Formula, Symmetry, Case, Theory, Remark, Result
Mg1 Te1, #40, (010) face, ML-r²SCAN+rVV10, -, valence band maximum below the vacuum level 6.14 eV
tetragonal CaMoO4(001)/tetragonal SnO2(100) junction, -, -, ML-r²SCAN+rVV10, this method failed a lab check, separation work 0.95 J/m2
Br6 Hf1 Na2, #1, -, ML-r²SCAN+rVV10, -, me* 3.8 m_0
NbAu2 on Si(111), -, -, ML-DFT-r2SCAN, -, interface energy per unit area 0.80 J/m2
Ir(001) on BeO(10−10) (wurtzite structure), -, -, ML-r²SCAN+rVV10 with HSE06 band edges, -, electron barrier height 5.86 eV
"amorphous Al–Si–Ta–Y–O (16.7 at.% Al, 10.6 at.% Si, 6 at.% Ta, 2.1 at.% Y and 64.5 at.% O)", -, -, ML-DFT-r2SCAN, a learned potential made the glass, E_form -3.06 eV atom⁻¹
RbTl2InCl4, P2/m, "Cl migration by the vacancy mechanism, charge: -1, path: the easiest", ML-r²SCAN+rVV10 on a learned potential's paths, -, barrier height for migration 0.42 eV
Mn2 N1 Sc1, #187, -, "ML-r²SCAN, quasi-harmonic to first order", -, mean linear thermal expansion coefficient at 300 K from r2SCAN 10.8 ppm/°C
HfMoO4·H2O, P-1, interstitial H, ML-r²SCAN with HSE06 band edges, further charges may be stable, (+1/0) defect level above the top of the valence band 1.86 eV
C9H8N2O2S, #4, -, ML-DFT-r2SCAN, -, incompressibility 11.4 GPa
RhIrB2, C2/m, -, ML-DFT-r2SCAN, -, E_form -0.31 eV atom⁻¹
"amorphous Ta–Ba–O (26.9 at.% Ta, 3 at.% Ba and 70.1 at.% O)", -, -, ML-DFT-r2SCAN, a learned potential made the glass, zero-frequency dielectric constant 18.8
Fe4 Rh2 Sc5, #55, (130) face, ML-DFT-r2SCAN, -, surface energy 1.69 J/m2
As2 I2 Tl2 Zn1, #31, (111) face, ML-r²SCAN+rVV10, -, valence band maximum below the vacuum level 5.14 eV
Sc2HfZr4, R3m, -, ML-DFT-r2SCAN, -, estimated bandgap 0.00 eV
Sn1 Sr1 Te3, #14, -, ML-DFT-r2SCAN, without LO-TO splitting, highest phonon wavenumber at q = 0 (without LO–TO splitting) 189 cm⁻¹
CaBi2PtO6, R3, "Pt migration by the interstitial mechanism, charge: 2, path: the easiest", ML-r²SCAN on a learned potential's paths, -, barrier height for migration 1.10 eV
Ca5 In2 P6, #55, (130) face, an ML model of the study of adsorption in HSE06 (starting from r²SCAN+rVV10's structures), -, E_ads of CO (HSE06) -0.76 eV
ZrGa4, Cm, -, "ML-r²SCAN, from the Fermi surface", -, average plasma frequency 3.98 eV
"amorphous SiBO (atomic ratio Si:B:O = 43:49:8, mass density 2.298 g cm⁻³)", -, -, ML-r²SCAN+rVV10, a learned potential made the glass, tensile modulus 149 GPa
amorphous As13Se87, -, -, ML-r²SCAN+D3, a learned potential made the glass, E_form 0.06 eV atom⁻¹
Hf3 Ni4 Zn1, #123, -, ML-DFT-r2SCAN, -, estimated bandgap 0.00 eV
a-Lu0.6Si0.4O1.7/4H-SiC interface, -, -, ML-r²SCAN with hybrid band edges, a learned potential made the glass; this method failed a lab check, "conduction band offset (CBO, Lu0.6Si0.4O1.7 minus 4H-SiC) 1.29 eV"
Al2 Co1 Ho1, #63, -, ML-DFT-r2SCAN, -, modulus of rigidity 53 GPa
BaO-terminated cubic perovskite-structured BaZrO3(001)–Ir(111) interface, -, -, ML-r²SCAN+rVV10 with HSE06 band edges, -, electron barrier height 2.52 eV
amorphous SiO2/HfO2 with an oxide layer of 50% Ge and 50% Pa, -, -, ML-DFT-r2SCAN, a learned potential made the glass; this method failed a lab check; the HfO2 is largely crystalline, shift in threshold voltage -0.181 V
Rb2AgTaS4, Fddd, Ag on Ta's site, ML-DFT-HSE06, further charges may be stable, acceptor ionization energy (0/−1) 1.45 eV
"interface between HfTi and a-Al2O3, with 4.5 O/nm² at the interface", -, -, ML-DFT-r2SCAN, a learned potential made the glass, unrelaxed Wad 2.98 J/m2
C2 Fe1 Th2, #139, -, ML-DFT-HSE06, -, estimated bandgap 0.00 eV
Ag1 O3 Rh1, #2, -, ML-r²SCAN+U, -, me* 2.43 m_0
GdB2/Ge(111) Schottky contact, -, -, ML-DFT-r2SCAN, -, interface energy per unit area 0.26 J/m2
As2 Ca1 Fe2, #139, "As–Fe exchange defect, charge: 0", ML-DFT-r2SCAN, -, site-exchange energy for two neighboring atoms 3.87 eV